In0.5625Al0.1875Ga0.25P/In0.4375Ga0.5625As0.3125P0.6875 on Ge(110) / ML-HSE06 with spin–orbit coupling (remark: this method failed a lab check) / electron barrier from the first layer into the second layer -0.19 eV